bilayer CoSb2F12 by ML-r2SCAN+rVV10 (remark: this method failed a lab check) -> ideal work of separation 0.29 J/m2
2L-ThS3 by ML-r2SCAN+rVV10 (remark: this method failed a lab check) -> ideal work of separation 0.28 J/m2